Approximate values from a learned model for possibly hypothetical materials.

| Crystal | Symmetry | Functional | Remark | Result |
|---|---|---|---|---|
| CdSc/a-HfO2 gate stack | - | ML-r2SCAN | a learned potential made the glass; this method failed a lab check | Φm,eff 3.36 eV |
| (001)-oriented PrO surface | P4_2/mmc, tetragonal | ML-r2SCAN | - | work function φ 2.87 eV |